Machine-learning estimates, not calculations

Crystal & Method & Remark & Work of separation [J/m²] \\
\hline
cubic YNiBi(100)/B1 NaI(100) interface & estimated r²SCAN+rVV10 & - & 0.88 \\
orthorhombic Ba$_2$ZnAs$_2$(010)/cubic BaSe(100) interface & estimated r²SCAN+rVV10 & - & 0.82 \\
Fm-3m LaS(100) on Fdd2 Sr3As4(110) & estimated r²SCAN+rVV10 & this method failed a lab check: work of separation & 0.95 \\
Pm-3m Ti3AlN(111) on Pnma Cr3C(010) & estimated r²SCAN+rVV10 & - & 5.2 \\
cubic ZrC(100)/rhombohedral MoS$_2$(0001) interface & estimated r²SCAN+rVV10 & this method failed a lab check: work of separation & 0.59 \\
cubic CdSe(110)/cubic Rb$_2$O(111) interface & estimated r²SCAN+rVV10 & - & 0.34 \\
cubic TiPtGe(110)/cubic Sc$_4$C$_3$(110) interface & estimated r²SCAN+rVV10 & - & 2.88 \\
L12 HfIr$_3$(111)/hexagonal NbAu$_2$(10-10) interface & estimated r²SCAN+rVV10 & - & 5.72 \\
cubic LuMg(110)/orthorhombic Sr$_2$PdO$_3$(001) interface & estimated r²SCAN+rVV10 & this method failed a lab check: work of separation & 1.56 \\
C15 MgCu$_2$(111)/rhombohedral B(10-11) interface & estimated r²SCAN+rVV10 & this method failed a lab check: work of separation & 3.87 \\
Pm-3m LaCd(111) on Fm-3m BaF2(111) & estimated r²SCAN+rVV10 & this method failed a lab check: work of separation & 0.65 \\
hexagonal Ti(10-10)/rock-salt HgPo(110) interface & estimated r²SCAN+rVV10 & - & 2.9 \\
P-6m2 ZrTe(10-10) on C2/m CuAl(001) & estimated r²SCAN+rVV10 & - & 1.13 \\
rhombohedral Sb(0001)/layered LiNbO$_2$(0001) interface & estimated r²SCAN+rVV10 & this method failed a lab check: work of separation & 0.51 \\
P63/mmc Tc(10-10) on Pnma YScO3(001) & estimated r²SCAN+rVV10 & this method failed a lab check: work of separation & 1.85 \\
fcc Cu(111)/MAX-phase Zr$_2$InN(10-10) interface & estimated r²SCAN+rVV10 & - & 1.95 \\
orthorhombic ScAlO$_3$(100)/perovskite KTaO$_3$(110) interface & estimated r²SCAN+rVV10 & - & 1.6 \\
litharge-structured PbO(001)/Li(110) interface & estimated r²SCAN+rVV10 & this method failed a lab check: a work of adhesion's change between two substrates & 0.47 \\
cubic Nb$_3$Sn(110)/bcc Li(100) interface & estimated r²SCAN+rVV10 & - & 2.03 \\
cubic Ca$_3$SnO(100)/half-Heusler NdPdBi(100) interface & estimated r²SCAN+rVV10 & - & 1.29 \\
orthorhombic perovskite-structured LaGaO$_3$(120)/Nb(110) interface & estimated r²SCAN+rVV10 & this method failed a lab check: a work of adhesion's change between two substrates & 2.35 \\
C2/c Cu6Sn5(001) on Pm-3m KHgF3(110) & estimated r²SCAN+rVV10 & this method failed a lab check: work of separation & 1.51 \\
monoclinic NbSb$_2$(001)/wurtzite-derived Zn$_2$PN$_3$(100) interface & estimated r²SCAN+rVV10 & this method failed a lab check: work of separation & 1.76 \\
cubic Laves phase NdPt$_2$(100)/cubic LaCd(100) interface & estimated r²SCAN+rVV10 & - & 3.13 \\